a film of P6₃/mmc LaSeF(0001) on I4/mmm Sr₄P₂O(101) was studied in ML-r2SCAN+rVV10 (remark: this method failed a lab check), where its W_sep equals 1.25 J m⁻². Within ML-r2SCAN+rVV10, P63/mmc Ti2AlC(0001) on P2/c ZnWO4(010) (remark: this method failed a lab check) is found to have a W_sep of 3.23 J m⁻². Within ML-r2SCAN+rVV10, a film of Pm3̄n W(111) on Fm3̄m LaMg₃(100) (remark: this method failed a lab check) is found to have a W_sep of 3.50 J m⁻². a film of P3̄m1 NiTe₂(0001) on C2/m TaTe₂(201̄) was studied in ML-r2SCAN+rVV10 (remark: this method failed a lab check), where its W_sep equals 0.36 J m⁻². Within ML-r2SCAN+rVV10, F-43m InAs(110) on Pa-3 CuS2(100) (remark: this method failed a lab check) is found to have a W_sep of 0.63 J m⁻². a film of P4₁2₁2 MgAs₄(100) on R3̄ MgPdF₆(0001) was studied in ML-r2SCAN+rVV10 (remark: this method failed a lab check), where its W_sep equals 2.74 J m⁻². a film of Fm3̄m SrS(100) on P2₁/m HfSe₃(001) was studied in ML-r2SCAN+rVV10 (remark: this method failed a lab check), where its W_sep equals 0.34 J m⁻². Within ML-r2SCAN+rVV10, a film of I4/mmm Y₂BiO₂(001) on F4̄3m InSb(100), fit 2 (remark: this method failed a lab check) is found to have a W_sep of 2.03 J m⁻². Pm-3m MgAg(100) on P42/nmc ZrO2(100), fit 2 was studied in ML-r2SCAN+rVV10 (remark: this method failed a lab check), where its W_sep equals 1.30 J m⁻². Within ML-r2SCAN+rVV10, a film of Pa3̄ CuS₂(100) on Cmcm Al₂TiO₅(011) (remark: this method failed a lab check) is found to have a W_sep of 0.43 J m⁻². Within ML-r2SCAN+rVV10, a film of P3̄m1 Cs₂PtC₂(101̄0) on Im3̄ IrAs₃(110) (remark: this method failed a lab check) is found to have a W_sep of 0.69 J m⁻². a film of Pm3̄m CoAl(110) on P4̄2m AgIn₅Se₈(001) was studied in ML-r2SCAN+rVV10 (remark: this method failed a lab check), where its W_sep equals 1.19 J m⁻². a film of Fm3̄m Al(111) on F4̄3m GaAs(111)B, fit 2 was studied in ML-r2SCAN+rVV10 (remark: this method failed a lab check), where its W_sep equals 1.34 J m⁻². Within ML-r2SCAN+rVV10, a film of I4₁/amd YSi₂(001) on F4̄3m BeTe(100) (remark: this method failed a lab check) is found to have a W_sep of 1.08 J m⁻². Within ML-r2SCAN+rVV10, a film of Immm Nb₃B₄(001) on P3₂21 SiO₂(101̄0) (remark: this method failed a lab check) is found to have a W_sep of 3.25 J m⁻². a film of P6₃/mmc Cr₂AlC(101̄0) on C2/c Lu₂SiO₅(201̄) was studied in ML-r2SCAN+rVV10 (remark: this method failed a lab check), where its W_sep equals 1.05 J m⁻². a film of P3̄m1 SnS₂(0001) on Pm3̄m SrTiO₃(110), fit 2 was studied in ML-r2SCAN+rVV10 (remark: this method failed a lab check), where its W_sep equals 0.29 J m⁻². a film of P6₃/mmc PdTe(101̄0) on C2/m CuAl(001) was studied in ML-r2SCAN+rVV10 (remark: this method failed a lab check), where its W_sep equals 1.91 J m⁻². a film of P6₃/mmc Er(0001) on Cmcm InVO₄(010) was studied in ML-r2SCAN+rVV10 (remark: this method failed a lab check), where its W_sep equals 4.43 J m⁻². P42/mnm MnF2(100) on I-42d CuGaSe2(101) was studied in ML-r2SCAN+rVV10 (remark: this method failed a lab check), where its W_sep equals 0.50 J m⁻². Within ML-r2SCAN+rVV10, a film of Pnma Sn₂S₃(101) on Ia3̄ La₂O₃(110) (remark: this method failed a lab check) is found to have a W_sep of 0.60 J m⁻². Within ML-r2SCAN+rVV10, a film of Im3̄m Mo(110) on Pnma SrZnO₂(101) (remark: this method failed a lab check) is found to have a W_sep of 1.46 J m⁻². Within ML-r2SCAN+rVV10, R-3m PtCoO2(01-12) on Pnma LaScO3(001), fit 2 (remark: this method failed a lab check) is found to have a W_sep of 1.76 J m⁻². Within ML-r2SCAN+rVV10, a film of Fm3̄m AgCl(100) on P2₁/c MoO₂(010) (remark: this method failed a lab check) is found to have a W_sep of 0.55 J m⁻².